## P63mc MoN(11-20) on I41/a AgTcO4(001)
ML-r2SCAN+rVV10 with HSE06 band edges results
remark: this method failed a lab check
Schottky barrier Φn: 0.22 eV

## hexagonal Pd2Si (11-21)/tetragonal PbClF (001)
ML-r2SCAN+rVV10 with HSE06 band edges results
remark: this method failed a lab check
Schottky barrier Φn: 0.96 eV

## P-31m Ta2N(10-10) on Fd-3m Gd2Sn2O7(110)
ML-r2SCAN+rVV10 with HSE06 band edges results
remark: this method failed a lab check; 4f levels left out
Schottky barrier Φn: 0.79 eV

## cubic PdCu3 (100)/tetragonal La2Pd2O5 (110)
ML-r2SCAN+rVV10 with HSE06 band edges results
remark: this method failed a lab check
Schottky barrier Φn: 0.92 eV